Predictions of a model fitted to DFT for real and hypothetical materials (not first-principles results).

ML-r²SCAN run on Pt2OsMn in I-42m finished: highest plasma frequency = 3.78 eV
ML-r²SCAN run on tetragonal Ge15Mg4In in P4/mmm finished: highest plasma frequency = 6.95 eV
ML-r²SCAN run on rhombohedral Y4SGe2 in R-3m finished: highest plasma frequency = 2.45 eV
ML-r2SCAN+rVV10 run on monoclinic Sr8Pd2S in C2/m finished: highest plasma frequency = 2.14 eV
ML-r²SCAN run on Mn3VIr4 in Pmmm finished: highest plasma frequency = 4.47 eV
ML-r²SCAN run on rhombohedral Ni6AgGa8 in R-3 finished: highest plasma frequency = 5.22 eV
ML-r²SCAN run on Li3Pt12Sn in P4/mmm finished: highest plasma frequency = 4.84 eV
ML-r²SCAN run on CaCu3Al2 in P6/mmm finished: highest plasma frequency = 6.60 eV